1. Sr-terminated orthorhombic perovskite-type SrSnO3 (010) with a V (110) overlayer: ML-r2SCAN+rVV10 (remark: this method failed a lab check) work of separation W_sep 1.65 J/m^2
2. orthorhombic perovskite-type CaTiO3 (100) with an Ag (111) overlayer: ML-r2SCAN+rVV10 (remark: this method failed a lab check) work of separation W_sep 0.71 J/m^2
3. Ca-terminated orthorhombic perovskite-type CaSnO3 (010) with a TiN (001) overlayer: ML-r2SCAN+rVV10 (remark: this method failed a lab check) work of separation W_sep 1.04 J/m^2
4. Re-terminated rhenium diboride-type ReB2 (0001) with a CuZn (110) overlayer: ML-r2SCAN+rVV10 (remark: this method failed a lab check) work of separation W_sep 3.89 J/m^2
5. rutile-type MgF2 (101) with a TiAl (101) overlayer: ML-r2SCAN+rVV10 (remark: this method failed a lab check) work of separation W_sep 0.73 J/m^2
6. Y-terminated aluminium diboride-type YB2 (11−21) with an AgMg (110) overlayer: ML-r2SCAN+rVV10 (remark: this method failed a lab check) work of separation W_sep 1.72 J/m^2
7. SrO-terminated cubic perovskite-type SrTiO3 (001) with a Nb (110) overlayer: ML-r2SCAN+rVV10 (remark: this method failed a lab check) work of separation W_sep 1.24 J/m^2
8. Mo-terminated tungsten carbide-type MoC (0001) with a Cu3Au (111) overlayer: ML-r2SCAN+rVV10 (remark: this method failed a lab check) work of separation W_sep 3.79 J/m^2
9. ruthenium diboride-type OsB2 (110) with a TiN (001) overlayer: ML-r2SCAN+rVV10 (remark: this method failed a lab check) work of separation W_sep 2.10 J/m^2
10. rock salt-type KBr (001) with a Ca (111) overlayer: ML-r2SCAN+rVV10 (remark: this method failed a lab check) work of separation W_sep 0.24 J/m^2
11. lithium niobate-type LiTaO3 (11−20) with an Ag (001) overlayer: ML-r2SCAN+rVV10 (remark: this method failed a lab check) work of separation W_sep 0.73 J/m^2
12. ζ-Fe2N-type V2C (111) with an Ir (111) overlayer: ML-r2SCAN+rVV10 (remark: this method failed a lab check) work of separation W_sep 4.52 J/m^2
13. CuAu(101) on MoN(0001) (δ-MoN structure): ML-r2SCAN+rVV10 (remark: this method failed a lab check) work of separation W_sep 2.19 J/m^2
14. scheelite-type CaMoO4 (001) with a Sc (0001) overlayer: ML-r2SCAN+rVV10 (remark: this method failed a lab check) work of separation W_sep 3.26 J/m^2
15. cubic perovskite-type KTaO3 (110) with an Ir (111) overlayer: ML-r2SCAN+rVV10 (remark: this method failed a lab check) work of separation W_sep 0.96 J/m^2
16. MnP-type NiGe (011) with a K (110) overlayer: ML-r2SCAN+rVV10 (remark: this method failed a lab check) work of separation W_sep 1.24 J/m^2